# Estimates from a network trained on simulations for real and hypothetical materials (not simulated directly)

Crystal & Space group & Case & Method & Remark & Result \\
\hline
Pbca PdS2(001) on Pm-3m SrTiO3(110) & - & - & ML-r²SCAN+rVV10 with HSE06 band edges & - & valence offset (film less substrate) 1.84 eV \\
(100)-oriented HfTlCsTe2Se surface & P21/c, monoclinic & - & ML-r²SCAN & - & surface energy 0.11 J/m2 \\
GeSe2 (germanium diselenide) & P21/c, monoclinic & indium on the selenium site (In_Se) & ML-r²SCAN+rVV10 with HSE06 band edges & further charges may be stable & transition level above valence band (+1/0) 1.26 eV \\
Mo9WV8Li8B54 & P31m, trigonal & - & ML-r²SCAN & - & shear modulus 228 GPa \\
Au2PtCs4 & I-42d, tetragonal & - & ML-r²SCAN & - & bulk modulus 13.1 GPa \\
AlO3 & Cmcm & - & ML-r²SCAN & - & predicted band gap 1.06 eV \\
interface of β-Al0.75In0.5Ga0.75O3 with β-Al0.25In0.5Ga1.25O3 on β-Ga2O3(−201) & - & - & an ML model of a dielectric-dependent hybrid + SOC & this method failed a lab check & electron barrier from the first layer into the second -0.24 eV \\
ScNiAl2O6 & R3, rhombohedral & at 300 K & ML-r²SCAN+U & - & isotopically pure lattice thermal conductivity 12.1 W/(m K) \\